Estimates, from a fitted model

Table. ML-estimated heat of formation [eV per atom].
Au2CuBr8 is -0.25
Ag3PS3 is -0.23
NiAl2 is -0.47
AlMg2P is -0.44
InCl3 is -1.40
Ga4Gd3 is -0.69
Te2Pb is -0.25
NaGaRb2Cl6 [Fm-3m] is -1.97
BaTb3Yb3Fe2O13 is -3.30
MgYbNaF6 is -3.87
Co4FeGaAl3Er is -0.46
Li3Ce3As4 is -1.29
Cu0.99Bi0.01O is -0.78
As2H is 0.08
MgH6CrO7 is -1.47
Cd2Ge [No. 225] is 0.01
V2Zn2CaO8 is -2.45
WFeO3 is -1.83
B2O7PTb is -3.06
PdCe3Ba3O10 is -3.23
RuRb2F6 is -2.56
I2Pt is -0.16
Cd3Al2Ge3S12 [No. 230] is -0.82
BBr0.6Cl2.4 is -1.00